Estimates, from a fitted model

For each compound: ML-estimated fundamental band gap [electron-volts]; ML-estimated thermal conductivity [W/(m K)]
Nb1.6Ta0.4Te3Se11 is 0.88 0.98
Zn2Nd2S2O3 is 3.23 2.64
Si3S4Br is 3.02 2.84
AuLaBa3S6 is 2.11 0.66
PbTe0.66Se0.34 is 0.26 1.38
SbS3 is 1.87 2.01
Na9.5Au0.5Ga6Sn3 (P4_2/mnm) is 0.62 1.03
CsYS2O6 is 5.83 1.67
Dy4Nd2O9 is 4.75 3.36
TaSr2TbO6 is 4.47 2.39
Eu2Mo1.6W0.4O7 is 1.09 2.50
NiS4W is 0.82 5.9
Cu6.23La5O4Pt0.1S7 is 2.06 1.41
Ir2SeN2O11 is 2.38 2.35
SrAg2SiO4 is 2.54 1.40
Ga2Se0.61Te2.39 is 1.22 1.99